At the ML-r2SCAN meta-GGA level, cubic Sc4Co3Ru (Im-3m) shows a rigidity modulus of 68 GPa.